Cu2PtSn [Pmn21], (110) surface; an ML model of the study of adsorption in HSE06+D4 (starting from r²SCAN+rVV10's structures); S adsorption energy (HSE06+D4) -1.05 eV
Mo2P2SSeTi(100) slab [#62]; ML-DFT (r2SCAN); DFT-r2SCAN H2O adsorption energy -0.78 eV
Mg2Sb3Sc3(0001) slab [#193]; ML-DFT (r2SCAN); r²SCAN adsorption energy of H -0.77 eV
ZrPtMo2 [Cmcm], (010) surface; ML-DFT (r2SCAN); DFT-r2SCAN OH adsorption energy -1.46 eV
Mo6NbPtRh2Ta2(100) slab [#4]; an ML model of the study of adsorption in HSE06+D4 (starting from r²SCAN's structures); H adsorption energy (HSE06+D4) -1.04 eV
MnNa2O4Sn(010) slab [#13]; ML-DFT (r2SCAN); r²SCAN adsorption energy of O 1.64 eV
Cr2S4Se5Th6(10-1) slab [#12]; ML-DFT (r2SCAN); r²SCAN adsorption energy of H -0.51 eV
NiY2Zn3(010) slab [#25]; an ML model of the study of adsorption in HSE06 (starting from r²SCAN's structures); CO adsorption energy (HSE06) -1.87 eV
Co2Ga3Y(100) slab [#63]; ML-BEEF-vdW, on RPBE's structures; BEEF-vdW carbon adsorption energy E_ads 1.89 eV
GdRuSi [P4/nmm], (110) surface; ML-RPBE; energy of carbon adsorption with the revised Perdew–Burke–Ernzerhof (RPBE) functional 1.70 eV
PdSn(011) slab [#62]; an ML model of the study of adsorption in HSE06+D4 (starting from r²SCAN's structures); ΔE_ads(H2O) at the HSE06-D4 level -0.46 eV
Br6Cs3Cu2(001) slab [#139]; ML-DFT (r2SCAN); DFT-r2SCAN OH adsorption energy 1.55 eV
La4Tl3 [R-3], (3-1-21) surface; ML-RPBE; energy of sulfur adsorption with the revised Perdew–Burke–Ernzerhof (RPBE) functional -3.24 eV
GeHoO(001) slab [#129]; ML-DFT (r2SCAN); r²SCAN adsorption energy of O -0.96 eV
CaAg5Al7 [Imm2], (010) surface; an ML model of the study of adsorption in HSE06 (starting from r²SCAN's structures); E_ads(S) from HSE06 -1.94 eV
Ca3Cu4P4 [C2/m], (601) surface; an ML model of the study of adsorption in HSE06 (starting from r²SCAN's structures); OH adsorption energy (HSE06) -1.08 eV
NiRuY3(001) slab [#62]; ML-DFT (r2SCAN); DFT-r2SCAN H2O adsorption energy -0.94 eV
BiMo3(102) slab [#51]; ML-RPBE; ΔE_ads(OH) at the RPBE level -0.50 eV
Y2MgAg3 [P-3m1], (01-12) surface; ML-DFT (r2SCAN); r²SCAN adsorption energy of H -0.86 eV
La2MgCu4Si3 [P-4m2], (001) surface; ML-DFT (r2SCAN); r²SCAN adsorption energy of O -2.46 eV
C6H20N2O9Pt(112) slab [#2]; an ML model of the study of adsorption in HSE06 (starting from r²SCAN+rVV10's structures); E_ads(H) from HSE06 0.03 eV
In2O10Th2U(0001) slab [#166]; an ML model of the study of adsorption in HSE06 (starting from r²SCAN's structures); CH3 adsorption energy (HSE06) 1.08 eV
BaCo2O3Te3Ti(001) slab [#14]; ML-RPBE; energy of oxygen adsorption with the revised Perdew–Burke–Ernzerhof (RPBE) functional 1.80 eV
CaAl2Te2Se2 [Cccm], (011) surface; ML-RPBE; ΔE_ads(CO) at the RPBE level -0.32 eV